Machine-learning estimates, not calculations

## bixbyite Y2O3, single C atom replacing O and Cd at a site normally held by Y on neighbouring sites
ML-HSE06 results
defect-pair binding energy for C_O(+6) + Cd_Y(-1) → C_O–Cd_Y(+5): 2.97 eV

## bulk hexagonal BN, first-neighbour pair formed by the F interstitial and P occupying one N site
surrogate HSE06 results
binding energy (attraction positive) for P_N(+2) + F_i(+1) → P_N–F_i(+3): 2.83 eV

## InGaAs2, interstitial Pt atom [+1], ordered zinc-blende
ML-predicted r2SCAN results
migration barrier: 0.48 eV

## SiC, Co interstitial [+1], 4H
surrogate r2SCAN results
migration barrier: 2.21 eV

## Si2N2O [Cmc21], substitutional Sn on the Si site and the Cl-on-O substitution on neighbouring sites
ML-HSE06 results
complex binding energy with E_F at the conduction band's bottom: -0.09 eV

## α-quartz SiO2, H on interstitial sites, q = -1
surrogate r2SCAN results
kinetic barrier to long-range diffusion: 0.75 eV

## zinc-blende GaP [F-43m], Si atom occupying a Ga lattice site adjacent to vanadium in an interstitial position
estimated HSE06 results
binding energy (positive if they attract) (Si_Ga(+1) + vanadium_i(+2) → Si_Ga–vanadium_i(+3)): -0.75 eV

## Si, chlorine interstitial complexed with the vanadium interstitial
estimated hybrid DFT (HSE06) results
remark: shallow levels aren't counted
(2+/1+) thermodynamic transition level above the valence band edge: 0.43 eV

## monoclinic HfO2 [P21/c], Ba occupying one Hf site paired with substitutional Sr on the Hf site at nearest-neighbour distance
estimated HSE06 results
binding energy (positive if they attract) (Fermi level at the host's own trapped hole's level): 0.34 eV

## rutile SnO2, Zn on the Sn sublattice paired with the Ti_Sn substitutional defect at nearest-neighbour distance
ML-predicted HSE06 results
binding energy (positive if they attract) (Ti_Sn(0) + Zn_Sn(+1) → Ti_Sn–Zn_Sn(+1)): 0.7 eV

## ZnSe [F-43m], interstitial germanium diffusion, zinc-blende, charge 0
ML-estimated HSE06 results
long-range migration barrier: 0.66 eV

## α-Al2O3, Ge_Al-I_O pair
ML-predicted HSE06 results
binding energy, neutral complex from neutral partners: 3.62 eV

## wurtzite AlN, W on Al's site next to interstitial Be
ML-estimated HSE06 results
defect-pair binding energy for W_Al(+1) + Be_i(0) → W_Al–Be_i(+1): 1.32 eV

## rutile GeO2, C on the O site paired with Hf replacing a Ge atom
ML-estimated HSE06 results
remark: shallow levels aren't counted
+2/+1 thermodynamic level (from VBM): 1.93 eV

## cubic Sc2O3, vacancy of O next to interstitial C
ML-estimated HSE06 results
charge-conserving binding energy for v_O(+1) + C_i(-1) → v_O–C_i(0): 2.71 eV

## crystalline InGaZnO4, with Ga and Zn ordered in rows, complex of the Ta_In substitutional defect and Sb substituting for Zn at nearest-neighbour separation
ML-predicted HSE06 results
fixed-charge binding energy (q = +3): -0.43 eV

## zinc-blende GaAs [F-43m], complex of a C atom occupying a Ga site and Cu on the Ga site
ML-predicted HSE06 results
charge-conserving binding energy for C_Ga(+1) + Cu_Ga(-1) → C_Ga–Cu_Ga(0): 0.55 eV

## ZrSiO4 [I41/amd], sulfur in place of one oxygen atom beside beryllium in place of one silicon atom
ML-estimated HSE06 results
remark: shallow levels aren't counted
location of ε(+4/+2) above the valence band edge: 1.22 eV

## bulk 2H-MoS2, Na_Mo-Ta_Mo pair
ML-estimated HSE06 results
reaction energy gain for Na_Mo(-1) + Ta_Mo(-1) → Na_Mo–Ta_Mo(-2): -0.16 eV

## TiO2, -1 state of As on the O site paired with a O vacancy, rutile
ML-estimated HSE06 results
kinetic barrier to long-range diffusion: 2.68 eV

## monoclinic Ga2O3, interstitial Ga next to interstitial O
ML-HSE06 results
remark: shallow levels aren't counted
transition level above valence band (+3/+1): 1.72 eV

## ZnS, 0 state of Cu(i), zinc-blende
ML-HSE06 results
migration barrier: 0.42 eV

## rock-salt MgO, C on interstitial sites carrying total charge -2
surrogate r2SCAN results
kinetic barrier to long-range diffusion: 2.23 eV

## β-Si3N4 [P63/m], C_N-Sb_Si pair
surrogate HSE06 results
remark: shallow levels aren't counted
transition level above valence band (+1/0): 0.96 eV